Surrogate-model predictions

[estimated r2SCAN+rVV10] CuAu (001)/Cu2CdGeTe4 (001) (remark: this method failed a lab check: work of separation): work of separation = 1.78 J/m²
[estimated r2SCAN+rVV10] Fm-3m Rh(110) on P6/mmm TaB2(0001): work of separation = 6.06 J/m²
[estimated r2SCAN+rVV10] Fm-3m ZrC(100) on Pmmn RuB2(110): work of separation = 3.26 J/m²
[estimated r2SCAN+rVV10] CuPd (110)/ZrC (001) (rock salt structure) (remark: this method has passed no lab check, and failed one on pairs that react): work of separation = 2.81 J/m²
[estimated r2SCAN+rVV10] TiGa3 (112)/PtAl (110): work of separation = 2.7 J/m²
[estimated r2SCAN+rVV10] CoSi (110)/Sr2GeSe4 (010) (remark: this method failed a lab check: work of separation): work of separation = 0.82 J/m²
[estimated r2SCAN+rVV10] V2C (010)/W5Si3 (110): work of separation = 5.23 J/m²
[estimated r2SCAN+rVV10] BaB2Se6 (001)/AlInP2 (100) [zincblende (110)]: work of separation = 0.55 J/m²